Estimates for ideal, clean interfaces

With ML-r2SCAN+rVV10, we obtain for a film of hexagonal LiPd (101̄0) on orthorhombic perovskite SrRuO₃ (010) a work of separation W_sep of 3.11 J/m2.